Formula & Space group & System & Functional & Remark & (0/1−) charge transition level above the VBM [eV] \\
\hline
ScSb3Te6 & R-3m & Mg on Sc's site & ML-HSE06 hybrid DFT & further charges may be stable & 0.0 \\